Properties predicted by machine learning for possibly hypothetical materials.

lanthanum magnesium silicide La<sub>2</sub>MgSi [Imma] by ML-r2SCAN meta-GGA => density of states at the Fermi energy 0.70 per eV per atom
Fe4Pt2AuSi [P-4m2] by ML-r2SCAN meta-GGA => characteristic Debye temperature Θ 271 K
TeScMg6 [Amm2] by ML-r2SCAN meta-GGA => dip reflectivity R<sub>dip</sub> 58.2 %
Zn<sub>5</sub>Ca intermetallic [P-62m] by ML-r2SCAN meta-GGA => ΔE<sub>f</sub> with SOC -0.20 eV atom⁻¹
Zr<sub>5</sub>Ru<sub>4</sub>Co intermetallic [P4/mmm] by ML-r2SCAN meta-GGA => position of the reflectivity dip 487 nm
Si10H11Br2CuNO5S [P-1] by ML-r2SCAN+rVV10 shifted to the HSE06 gap => real refractive index (589 nm) 1.93
rhodium gallium silicide Rh<sub>2</sub>GaSi<sub>2</sub> [P-3m1] by ML-r2SCAN meta-GGA => c<sub>V</sub>(298 K) 0.340 kJ/(kg K)
junction between Zn<sub>0.8125</sub>Cd<sub>0.1875</sub>Te and ZnSe<sub>0.8125</sub>Te<sub>0.1875</sub> grown on ZnTe(001) by ML-HSE06 + SOC => predicted bandgap of ZnSe<sub>0.8125</sub>Te<sub>0.1875</sub> 1.44 eV
MgPd<sub>5</sub>In<sub>4</sub> intermetallic [P4/mmm] by ML-r2SCAN meta-GGA => −Re(ε)/Im(ε) at a wavelength of 633 nm 1.53
CaHSi<sub>4</sub>O<sub>11</sub> [Pna2<sub>1</sub>] by ML-r2SCAN+U => elastic stiffness C33 55 GPa
SrAl<sub>2</sub>(As<sub>2</sub>O<sub>7</sub>)<sub>2</sub> [P-1] by ML-r2SCAN + SOC => conduction-band spin-splitting coefficient α 0.0000 eV Å
HfSiSnGeO<sub>7</sub> [R-3m] by ML-r2SCAN meta-GGA => electron polaron binding energy 198 meV
scandium titanium niobium oxide ScTiNbO<sub>6</sub> [P-31c] by ML-r2SCAN meta-GGA => r2SCAN band gap without spin-orbit coupling 3.37 eV
Fd-3m NdPt<sub>2</sub>(100)/I4/mmm Pt<sub>2</sub>Si(112) interface, fit 3 by ML-r2SCAN+rVV10 => d<sub>min</sub> (film–substrate) 2.50 Å
potassium cerium actinium selenide K<sub>3</sub>CeAc<sub>2</sub>Se<sub>6</sub> [C2/m] by ML-r2SCAN+rVV10 => spacing between the uppermost valence band and the next one of like spin 1.631 eV
Fm-3m Al(111)/P6<sub>3</sub>/mmc PtSn(10-10) interface by ML-r2SCAN+rVV10 => work function difference (Al minus PtSn) -0.38 eV
ZrHfGa [I4mm] by ML-r2SCAN meta-GGA => imaginary dielectric function ε<sub>2</sub> (interband only) at 1 eV 30.3
La3Ti4AgSnSe25 [P-1], at 300 K by ML-r2SCAN meta-GGA => thermal diffusivity α (lattice only) 0.41 mm²/s
TeOF<sub>2</sub> [P2<sub>1</sub>] by ML-r2SCAN+rVV10 => atomisation energy per atom including spin-orbit effects 3.58 eV atom⁻¹
Mg6Sn2Si [Immm] by ML-r2SCAN meta-GGA => max. phononic bandgap width 4 cm^-1
YRuIn<sub>4</sub> intermetallic [Pmma] by ML-r2SCAN meta-GGA => atomisation energy per atom including spin-orbit effects 3.60 eV atom⁻¹
palladium copper selenide Pd<sub>6</sub>CuSe [P4/mmm] by ML-r2SCAN meta-GGA => imaginary part of the dielectric constant at a wavelength of 633 nm 23.7
strontium lanthanum iron oxide SrLa<sub>2</sub>FeO<sub>6</sub> [C2/m] by ML-r2SCAN+U shifted to the HSE06 gap => zero-frequency electronic refractive index 2.18
strontium iridium germanide Sr<sub>2</sub>Ir<sub>2</sub>Ge [Immm] by ML-r2SCAN meta-GGA => real part ε<sub>1</sub> of the complex permittivity for 633 nm light 2.2